| crystal | symmetry | functional | effective mass (holes) [m_0] |
|---|---|---|---|
| triclinic CsTcBr4 | P-1 | ML-r²SCAN+rVV10 | 11 |
| orthorhombic Ba2GeTe3 | Immm | ML-r²SCAN+rVV10 | 0.8 |
| P3MnN3 | Cmcm | ML-DFT (r2SCAN) | 1.7 |
| monoclinic Tb(OH)2Cl | P21/m | ML-DFT (r2SCAN) | 1.6 |
| rhombohedral Zr2AmO7 | R-3m | ML-DFT (r2SCAN) | 2.7 |
| Bi2BaO6 | Pnnm | ML-r²SCAN+U | 5 |
| monoclinic Na2PuSbSe4 | P2/m | ML-r²SCAN+rVV10 | 1.3 |
| rhombohedral Sc4CrCuP2S16 | R3 | ML-r²SCAN+rVV10 | 4 |